Surrogate-model predictions

Q: What does ML-predicted HSE06 give for Mg at a site normally held by C and the O-on-C substitution side by side in 4H-SiC (remark: shallow levels aren't counted)?
A: The 0/-2 ionization level above the VBM is 2.86 eV.

Task: estimate the ML-predicted HSE06 result for substitutional S on the O site immediately neighbouring one Cu atom in an interstitial position in α-Al2O3 (remark: shallow levels aren't counted).
Answer: (+5/+4) level measured from the valence band maximum 0.3 eV

Task: estimate the ML-predicted HSE06 result for the Cd_Zr-Mg_Zr complex in m-ZrO2 (remark: shallow levels aren't counted).
Answer: energy of the 0/-1 transition above the valence band top 1.09 eV

Q: What does estimated HSE06 give for oxygen replacing a silicon atom next to a chromium interstitial in alpha-quartz SiO2 [P3221] (remark: shallow levels aren't counted)?
A: The transition level above valence band (+1/0) is 3.03 eV.